Approximate values from a learned model for materials that may not exist.

crystal; theory; remark; n-SBH [eV]
YSe on ZnO(000-1); ML-r²SCAN with HSE06 band edges; this method failed a lab check; 0.22
ditungsten boride contact on gallium arsenide (100); ML-r²SCAN with HSE06 band edges; this method failed a lab check; 0.62
Y5Si3 contact on zinc oxide (10-10); ML-r²SCAN with HSE06 band edges; this method failed a lab check; -0.25
TiRh3 on 4H-SiC(0001); ML-r²SCAN with HSE06 band edges; this method failed a lab check; 1.55